Values estimated by a neural network for real and hypothetical materials.

Calculations on InSnPd3W4C4 (P-6m2) with ML-DFT (r2SCAN) yield a formation enthalpy of -0.10 eV atom⁻¹.
Calculations on the Sb(0001)–monazite-type LaPO₄(001) interface with ML-r²SCAN+rVV10 with HSE06 band edges yield a Schottky barrier to the conduction band of 3.46 eV.
Calculations on the W(110)–N-terminated TaN(101̄2) (tungsten carbide type) interface with ML-r²SCAN+rVV10 (remark: this method failed a lab check) yield a work of separation (WoS) of 3.74 J/m^2.
With ML-r²SCAN+rVV10, we obtain for Cs₂SnSb₂ (No. 72) a bulk modulus K of 14.6 GPa.